Estimates for ideal, clean interfaces

compound	theory	work of interfacial separation [J/m²]
Fm-3m PaAs(100) on P-3m1 TiSe2(0001)	estimated r2SCAN+rVV10	1.18